Estimated by a model fitted to DFT

Calculations on the complex formed by the vanadium interstitial and a substitutional Al atom in diamond cubic silicon with estimated HSE06 yield a complex binding energy for Al_Si′ + vanadium_i^{•} → (Al_Si–vanadium_i)^{×} (energy cost of separating the pair) of 0.71 eV. With surrogate HSE06, we obtain for Sc on Zr's site next to interstitial N in HfZrO4 (space group Pc) (an ordered alloy) a binding energy (positive if they attract) (Sc_Zr(0) + N_i(+3) → Sc_Zr–N_i(+3)) of 1.16 eV.